Compound	Space group	Case	Theory	Remark	(+1/0) level relative to the valence band maximum [eV]
SrSiN2	P21/c	Y on Sr's site	ML-r2SCAN with HSE06 band edges	further charges may be stable	3.3
Na10V3BrO14	P2_1/c, no. 14	O monovacancy	ML-DFT-HSE06	further charges may be stable	1.2